Approximate values: calculated results with some random noise added.

In approximate HSE06 hybrid DFT, the segregation energy from bulk Si associated with a substitutional B impurity (Ge or Si site) at the Si0.5Ge0.5-on-Si(001) interface (2D concentration of 1.69×10¹⁴ atoms per cm²) (remark: the alloy is an ordered stand-in) is -0.17 eV.
Modelling Li on Zn's site next to N on O's site in InGaZnO4 (P2/m, an ordered alloy) with approximate r2SCAN meta-GGA, one finds that the binding energy ((Li_Zn–N_O)[2-] from Li_Zn[1-] + N_O[1-], positive = bound) is -0.71 eV.
Going by approximate r2SCAN meta-GGA, the Ea for diffusion for vacancy-mediated Ta diffusion on the Co sublattice in hcp cobalt should be 2.6 eV.
Evaluating the valence band discontinuity ΔEv (positive if higher in ZrS2) for a PtSSe/ZrS2 heterobilayer (remark: this method failed a lab check: barrier for holes) with approximate r2SCAN+rVV10 with HSE06 band edges gives -0.5 eV.
Approximate HSE06 hybrid DFT puts the metastable E_CBM - E(4-/3-) for a pair made of C substituting for N and P substituting for Si in β-silicon nitride (No. 176) (remark: some electrons of C_N–P_Si(-4) may be the host's own; C_N–P_Si(-4) may not be converged) at 0.4 eV.
Going by approximate r2SCAN meta-GGA, the E(0/1+) - E_VBM for Ge on Si's site next to vanadium (V, which isn't a vacancy) on Si's site in 4H-SiC (P63mc) should be 1.0 eV.
